Estimated by a model fitted to DFT

1. polar orthorhombic HfO2, Sc at a Hf site paired with W substituting for Hf: surrogate HSE06 complex binding energy for total charge +2 0.18 eV
2. bulk 2H-WSe2, Zn at a W site beside Sn at a W site: estimated HSE06 energy released by the reaction Sn_W(-1) + Zn_W(-2) → Sn_W–Zn_W(-3) -0.52 eV
3. Al2O3 (R-3c), Co(i) carrying total charge +2, corundum: ML-HSE06 energy barrier for diffusion (excluding formation) 3.06 eV
4. 4H-SiC (P63mc), complex of aluminum in place of one silicon atom and bismuth in place of one silicon atom: surrogate HSE06 fixed-charge binding energy for Al_Si(-1) + Bi_Si(-1) → Al_Si–Bi_Si(-2) -0.29 eV